Approximate values from a learned model for materials that may not exist

compound, space group, method, G [GPa]
LaHf₂Fe₉TcMo₅, Pma2, ML-r²SCAN, 61